SrBiBS₄(111) slab (space group C2/m), from the bulk band edges | ML-r2SCAN meta-GGA | ionization energy 5.65 eV